Machine-learning estimates, not calculations

compound  space group  system  functional  remark  result
cubic Y₂O₃  -  substitutional F on the O site neighboring substitutional Fe on the Y site  surrogate HSE06 hybrid DFT  shallow levels aren't counted  (−1/−2) level relative to the valence band maximum 5.33 eV
β-Si₃N₄  -  substitutional Hf on the Si site neighboring substitutional P on the N site  ML-predicted HSE06 hybrid DFT  shallow levels aren't counted  (0/−1) level relative to the valence band maximum 4.27 eV
HfSiO₄  I4₁/amd, tetragonal  substitutional In on the Si site neighboring a Si-on-Hf antisite  surrogate HSE06 hybrid DFT  shallow levels aren't counted  (+2/+1) level relative to the valence band maximum 0.27 eV
β-Ga₂O₃  -  substitutional In on the Ga site neighboring a Mn interstitial defect  estimated HSE06 hybrid DFT  shallow levels aren't counted  (+1/0) level relative to the valence band maximum 3.53 eV
monoclinic ZrO₂  P2₁/c, monoclinic  substitutional Nb on the Zr site neighboring a Cu interstitial defect  ML-predicted HSE06 hybrid DFT  shallow levels aren't counted  (+2/+1) level relative to the valence band maximum 3.52 eV
α-quartz SiO2  P3221  Mg on Si's site next to Y on Si's site  ML-HSE06 hybrid DFT  shallow levels aren't counted  (−2/−3) level relative to the valence band maximum 4.96 eV
diamond (C)  -  Pt at a substitutional site neighboring the C self-interstitial  ML-HSE06 hybrid DFT  shallow levels aren't counted  (+1/0) level relative to the valence band maximum 1.18 eV
diamond cubic Si  -  O at a substitutional site neighboring a Ni interstitial defect  estimated HSE06 hybrid DFT  shallow levels aren't counted  (+1/0) level relative to the valence band maximum 0.33 eV
4H-SiC  -  substitutional Nb on the Si site neighboring the C self-interstitial  estimated HSE06 hybrid DFT  shallow levels aren't counted  (+1/0) level relative to the valence band maximum 1.39 eV
monoclinic HfO₂  P2₁/c, monoclinic  substitutional Se on the O site neighboring the O vacancy  ML-HSE06 hybrid DFT  shallow levels aren't counted  (+1/0) level relative to the valence band maximum 4.25 eV
periclase (MgO)  -  substitutional Lu on the Mg site neighboring substitutional Re on the Mg site  ML-estimated HSE06 hybrid DFT  shallow levels aren't counted  (−1/−2) level relative to the valence band maximum 6.36 eV
A-type La₂O₃  -  substitutional Re on the La site neighboring a F interstitial defect  estimated HSE06 hybrid DFT  shallow levels aren't counted  (+1/0) level relative to the valence band maximum 3.28 eV
bixbyite In₂O₃  Ia3̄, cubic  substitutional Te on the O site neighboring the O vacancy  ML-predicted HSE06 hybrid DFT  shallow levels aren't counted  (+4/+2) level relative to the valence band maximum 0.73 eV
hexagonal GeO₂  -  substitutional Al on the Ge site neighboring substitutional Nb on the Ge site  ML-predicted HSE06 hybrid DFT  shallow levels aren't counted  (+1/0) level relative to the valence band maximum 0.8 eV
cubic GaAs  -  Ga vacancy neighboring a Na interstitial defect  ML-estimated HSE06 hybrid DFT  shallow levels aren't counted  (−1/−2) level relative to the valence band maximum 0.15 eV
zinc-blende ZnS  F4̄3m, cubic  Be interstitial defect neighboring a Cr interstitial defect  ML-predicted HSE06 hybrid DFT  shallow levels aren't counted  (+3/+2) level relative to the valence band maximum 1 eV